Q: What does ML-hybrid DFT (HSE06) give for Ga4Ag3TbO12 in Im-3 (remark: 4f levels left out)?
A: The predicted direct band gap is 2.8 eV.

Q: What does ML-DFT (r2SCAN) give for Pb3Tc2V3S12 in P1?
A: The predicted direct band gap is 0.5 eV.

Task: estimate the ML-r2SCAN+U+rVV10 result for Hf2O3F2 in Cmmm.
Answer: predicted direct band gap 5.3 eV

Q: What does ML-hybrid DFT (HSE06) give for C12H9Br2ClO2S in P-1?
A: The predicted direct band gap is 4.3 eV.